Learned estimates of DFT results for possibly hypothetical materials (not first-principles results)

With ML-r2SCAN+rVV10, we obtain for Na2HgGeS4 (I-4) a hole DOS mass mdh of 1.63 m0. With ML-r2SCAN, we obtain for triclinic Tl₃MnSb₂S₆ (#2) a hole DOS mass mdh of 1.78 m0. Calculations on MgVO3 (P-1) with ML-r2SCAN+U yield a hole DOS mass mdh of 11.0 m0. With ML-r2SCAN, we obtain for monoclinic Sr₂P₂O₇ (#12) a hole DOS mass mdh of 4.9 m0. With ML-r2SCAN+U, we obtain for AlSbO2F2 (C2/c) a hole DOS mass mdh of 2.93 m0. With ML-r2SCAN+rVV10, we obtain for triclinic C₈H₁₁Br₂NAuSe (#2) a hole DOS mass mdh of 7.1 m0. Calculations on monoclinic TlBeScCl₆ (#5) with ML-r2SCAN+U+rVV10 yield a hole DOS mass mdh of 2.21 m0. Calculations on triclinic BaSr₂Tc₂O₉ (#2) with ML-r2SCAN yield a hole DOS mass mdh of 9.2 m0. Calculations on CaCeGa2O6 (R3) with ML-r2SCAN yield a hole DOS mass mdh of 10.3 m0. With ML-r2SCAN, we obtain for monoclinic LiY₂AgTe₄ (#10) a hole DOS mass mdh of 0.76 m0. With ML-r2SCAN, we obtain for KRbZnRhF7 (C2/m) a hole DOS mass mdh of 15.9 m0. With ML-r2SCAN+rVV10, we obtain for monoclinic TlCo₃S₅ (#11) a hole DOS mass mdh of 2.36 m0.